Crystal; Space group; Theory; Ionic dielectric constant
Ca3UO6; P21/c; ML-PBEsol+U; 12.6
Hg₂As₂Se₆; R-3; ML-r2SCAN and r2SCAN+rVV10; 7.9